Estimates from a network trained on simulations for real and hypothetical materials.

According to ML-DFT-r2SCAN, a-ZrO2 with an AlCa metal gate, with 7 O/nm² at the interface (remark: a learned potential made the glass; this method failed a lab check) has a metal gate effective work function of 3.52 eV. At the ML-DFT-r2SCAN level, a-SiO2 with an AlPb metal gate (remark: a learned potential made the glass; this method failed a lab check) shows a metal gate effective work function of 3.98 eV. At the ML-DFT-r2SCAN level, Pt3Si on amorphous HfSiO4 (remark: a learned potential made the glass; this method failed a lab check) shows a metal gate effective work function of 5.17 eV. According to ML-DFT-r2SCAN, a-Al2O3 with a RhAl metal gate (remark: a learned potential made the glass; this method failed a lab check) has a metal gate effective work function of 4.23 eV. According to ML-DFT-r2SCAN, Cr3Ca on amorphous Al2O3 (remark: a learned potential made the glass; this method failed a lab check) has a metal gate effective work function of 3.30 eV. According to ML-DFT-r2SCAN, a-Al2O3 with an IrW metal gate, with 4.5 O/nm² at the interface (remark: a learned potential made the glass; this method failed a lab check) has a metal gate effective work function of 5.06 eV. According to ML-DFT-r2SCAN, IrMg on amorphous SiO2 (remark: a learned potential made the glass; this method failed a lab check) has a metal gate effective work function of 3.34 eV. According to ML-DFT-r2SCAN, a-ZrO2 with a crystalline W3YC4 metal gate (remark: a learned potential made the glass; this method failed a lab check) has a metal gate effective work function of 3.89 eV. At the ML-DFT-r2SCAN level, a-ZrO2 with a crystalline TaVN2 metal gate, with 7 O/nm² at the interface (remark: a learned potential made the glass; this method failed a lab check) shows a metal gate effective work function of 5.02 eV. At the ML-DFT-r2SCAN level, a-SiO2 with a LuPd metal gate (remark: a learned potential made the glass; this method failed a lab check) shows a metal gate effective work function of 3.48 eV. At the ML-DFT-r2SCAN level, a-Al2O3 with a Ta3Ba metal gate (remark: a learned potential made the glass; this method failed a lab check) shows a metal gate effective work function of 3.27 eV. At the ML-DFT-r2SCAN level, largely disordered Pt3Sr on amorphous ZrO2 (remark: a learned potential made the glass; this method failed a lab check) shows a metal gate effective work function of 4.21 eV. At the ML-DFT-r2SCAN level, a-HfO2 with a crystalline Ir3MoC4 metal gate (remark: a learned potential made the glass; this method failed a lab check) shows a metal gate effective work function of 4.57 eV. At the ML-DFT-r2SCAN level, a-Al2O3 with a PdOs metal gate, with 4.5 O/nm² at the interface (remark: a learned potential made the glass; this method failed a lab check) shows a metal gate effective work function of 5.64 eV. At the ML-DFT-r2SCAN level, a-HfO2 with a crystalline IrW metal gate, with 2 O/nm² at the interface (remark: a learned potential made the glass; this method failed a lab check) shows a metal gate effective work function of 4.59 eV. At the ML-DFT-r2SCAN level, a-ZrO2 with a Mg3Al metal gate (remark: a learned potential made the glass; this method failed a lab check) shows a metal gate effective work function of 3.51 eV. According to ML-DFT-r2SCAN, crystalline Ta3Cr on amorphous ZrO2 (remark: a learned potential made the glass; this method failed a lab check) has a metal gate effective work function of 3.70 eV. At the ML-DFT-r2SCAN level, a-Al2O3 with a crystalline MoTa metal gate, with 7 O/nm² at the interface (remark: a learned potential made the glass; this method failed a lab check) shows a metal gate effective work function of 4.62 eV. According to ML-DFT-r2SCAN, a-Al2O3 with a crystalline V3WN4 metal gate (remark: a learned potential made the glass; this method failed a lab check) has a metal gate effective work function of 3.74 eV. At the ML-DFT-r2SCAN level, a-ZrO2 with a crystalline HfMgN2 metal gate, with 2 O/nm² at the interface (remark: a learned potential made the glass; this method failed a lab check) shows a metal gate effective work function of 3.95 eV. At the ML-DFT-r2SCAN level, a-ZrO2 with a Rh3Cr metal gate, with 7 O/nm² at the interface (remark: a learned potential made the glass; this method failed a lab check) shows a metal gate effective work function of 5.45 eV. According to ML-DFT-r2SCAN, crystalline Au3Hf on amorphous Al2O3 with 4.5 O/nm² between them (remark: a learned potential made the glass; this method failed a lab check) has a metal gate effective work function of 5.01 eV. At the ML-DFT-r2SCAN level, a-Al2O3 with a largely disordered MoSi metal gate (remark: a learned potential made the glass; this method failed a lab check) shows a metal gate effective work function of 4.24 eV. According to ML-DFT-r2SCAN, a-HfO2 with an Os3Ti metal gate, with 7 O/nm² at the interface (remark: a learned potential made the glass; this method failed a lab check) has a metal gate effective work function of 4.73 eV. At the ML-DFT-r2SCAN level, a-Al2O3 with a Fe3Nb metal gate (remark: a learned potential made the glass; this method failed a lab check) shows a metal gate effective work function of 4.09 eV. At the ML-DFT-r2SCAN level, a-HfO2 with a CdHf metal gate (remark: a learned potential made the glass; this method failed a lab check) shows a metal gate effective work function of 3.51 eV. According to ML-DFT-r2SCAN, MoCa on amorphous HfO2 (remark: a learned potential made the glass; this method failed a lab check) has a metal gate effective work function of 3.27 eV. According to ML-DFT-r2SCAN, a-ZrO2 with a Co3O metal gate (remark: a learned potential made the glass; this method failed a lab check) has a metal gate effective work function of 4.31 eV. At the ML-DFT-r2SCAN level, a-HfSiO4 with a crystalline WVCu2 metal gate (remark: a learned potential made the glass; this method failed a lab check) shows a metal gate effective work function of 4.26 eV. At the ML-DFT-r2SCAN level, a-Al2O3 with a crystalline TaRu metal gate, with 2 O/nm² at the interface (remark: a learned potential made the glass; this method failed a lab check) shows a metal gate effective work function of 4.35 eV. According to ML-DFT-r2SCAN, a-ZrO2 with a W3Tc metal gate (remark: a learned potential made the glass; this method failed a lab check) has a metal gate effective work function of 4.09 eV. At the ML-DFT-r2SCAN level, a-Al2O3 with a Re3Ca metal gate (remark: a learned potential made the glass; this method failed a lab check) shows a metal gate effective work function of 3.28 eV.